Surrogate-model predictions

Compound; Method; Work of separation [J/m²]
P21/m ZrTe3(001) on Cmcm FeAl6(001); estimated r2SCAN+rVV10; 0.82
Fm-3m Al(100) on Fm-3m Au(111); estimated r2SCAN+rVV10; 2.72
BaSrTi₂O₆(110) [perovskite (100)]/SnF₄(001) junction; estimated r2SCAN+rVV10; 0.65
TiGe₂(010)/TaAs₂(101̄) junction; estimated r2SCAN+rVV10; 1.73